Crystal	Symmetry	System	Method	Remark	Result
CdAlAsSe	R3m	Mg on Al's site	ML-r²SCAN+rVV10 with HSE06 band edges	further charges may be stable	transition level above valence band (0/-1) 0.12 eV
Cr3InBi2Se12F3	P-3m1, trigonal	(11-22) surface plane, from the bulk band edges	ML-r2SCAN	-	ionization energy 5.72 eV